ML estimates for real and hypothetical materials (not calculations).

Sr0.5Ca0.5SnO3/Sr0.5Ca0.5TiO3 on SrTiO3(001) by an ML model of a dielectric-dependent hybrid + SOC (remark: this method failed a lab check) → VBO (Sr₀.₅Ca₀.₅SnO₃ − Sr₀.₅Ca₀.₅TiO₃) -0.96 eV